Estimates, from a fitted model

# ML-estimated linear thermal expansion coefficient [10⁻⁶/K]; ML-estimated highest optical mode frequency [meV]; ML-estimated volume per atom [Å³]
Sb₀.₁As₀.₉ 14.7 31.0 22.7
Mn2Pb3WO9 11.9 97.2 13.30
MgLiSr₂Ge₂ 17.4 41.6 25.2
Bi₀.₇O₀.₃ 16.9 36.5 23.8
tetragonal Ni₄Y₈Ba₅O₂₁ [I4/m] 11.8 92.3 13.93
Al₂Si₁.₇Te₀.₃PbO₈ 4.1 140 14.08
La₅Eu 10.2 14.7 40.4
PbReO₄ 16.1 109 15.19
Hf₅Si₃ 8.8 48.3 18.22
MoBr₄ 25.4 39.5 28.6
LuTm₃O₆ 8.3 78.0 14.27
orthorhombic Ga₀.₂₄Fe₁.₇₆O₃ [Pna2₁] 9.1 89.2 10.53
Ba₃Cr₂Ge₃O₁₂ 8.9 103 14.64
RbBr₀.₈₅Cl₀.₁₅ 39.1 14.0 40.0
Os₂CoBa₄O₁₂ 13.5 97.2 13.97
Ca0.11Fe0.89O 11.8 73.3 10.56
Co₁₂Sr₂P₇ 11.6 53.5 12.75
Pt₃Lu₇ 11.9 21.1 23.9
FeZn₂H₆ 22.4 244 7.32
Hf₂P₂O₇ 6.8 136 13.12
Ho₀.₉Y₀.₁AgGe 13.6 26.8 20.4
Zr₅SiB₂ 8.3 68.3 17.10
In₂SrN₄O₁₄ 22.4 178 13.33
Sn₂Re₃ 6.7 30.6 18.02
Hf₉Mo₃.₉₇Pt₀.₀₃NiO₀.₈₄ 8.0 45.4 18.62
Ge₂BPt₆ 10.6 64.7 14.34
CuInZn₂O₄ 5.5 81.7 12.58
Mo₅K₂O₁₆ 21.5 126 14.30
CoTi₂C 8.0 83.7 12.33
FeIn₃O₆ 8.5 81.2 12.16
Bi2Si2O7 8.2 130 13.88
GeO₄Pb₂ 12.3 98.5 17.07